Formula, Space group, Functional, Result
Ba6La3Ga6Si8C, P-31m, ML-r2SCAN meta-GGA, shear modulus 35.5 GPa
BaLaTlO3, Cmce, ML-r2SCAN meta-GGA, electronic permittivity by r2SCAN 4.93